RaSr3Zr4O12 (space group P4/mmm) / ML-r2SCANh (remark: without LO-TO splitting) / highest zone-center phonon: 811 cm⁻¹
Cu₂BaGeSe₄ (space group Ama2, #40) / ML-r2SCAN (remark: without LO-TO splitting) / highest zone-center phonon: 277 cm⁻¹
Mg₄Ca₂Si₃O₁₂ (space group P1̄, #2) / ML-r2SCAN+rVV10 (remark: without LO-TO splitting) / highest zone-center phonon: 1016 cm⁻¹
Sr₂C₃ (space group Fdd2, #43) / ML-r2SCAN (remark: without LO-TO splitting) / highest zone-center phonon: 1707 cm⁻¹
PbKAs (space group P6₃mc, #186) / ML-r2SCAN (remark: without LO-TO splitting) / highest zone-center phonon: 183 cm⁻¹
MgLaKTeO₆ (space group I4̄, #82) / ML-r2SCAN (remark: without LO-TO splitting) / highest zone-center phonon: 722 cm⁻¹
Er2Sn2O7 (space group Fd-3m) / ML-r2SCAN+U (remark: without LO-TO splitting) / highest zone-center phonon: 767 cm⁻¹
TiSiO3 (space group C2/c) / ML-r2SCAN+U (remark: without LO-TO splitting) / highest zone-center phonon: 1002 cm⁻¹
Pb₃SiO₅ (space group P2₁, #4) / ML-r2SCAN (remark: without LO-TO splitting) / highest zone-center phonon: 919 cm⁻¹
Mg₂KCsAs₂ (space group P4mm, #99) / ML-r2SCAN (remark: without LO-TO splitting) / highest zone-center phonon: 279 cm⁻¹
CoTl₂GeS₄ (space group Pc, #7) / ML-r2SCAN (remark: without LO-TO splitting) / highest zone-center phonon: 391 cm⁻¹
RhCuS₂ (space group R3̄m, #166) / ML-r2SCAN (remark: without LO-TO splitting) / highest zone-center phonon: 440 cm⁻¹
Ru₃Ti₂As₂ (space group R3m, #160) / ML-r2SCAN (remark: without LO-TO splitting) / highest zone-center phonon: 288 cm⁻¹
LiB₃O₂N₂ (space group P4̄m2, #115) / ML-r2SCAN+rVV10 (remark: without LO-TO splitting) / highest zone-center phonon: 1183 cm⁻¹
NiAgF₆ (space group R3̄, #148) / ML-r2SCAN+U (remark: without LO-TO splitting) / highest zone-center phonon: 557 cm⁻¹
ZnIn2FeF11 (space group Pm) / ML-r2SCAN+U (remark: without LO-TO splitting) / highest zone-center phonon: 614 cm⁻¹